Surrogate-model predictions

Pm-3m VIr3(110) on P63/mmc Na3Sb(0001) was studied in estimated r2SCAN+rVV10 (remark: this method failed a lab check: work of separation), where its work of separation W_sep equals 1.7 J/m².